Estimates for ideal, clean interfaces

[ML-r2SCAN+rVV10] SrSn (111) grown on RuAl (100): work of separation W_sep = 3.19 J m⁻²
[ML-r2SCAN+rVV10] Pt2Si (101) grown on WTe2 (001): work of separation W_sep = 0.84 J m⁻²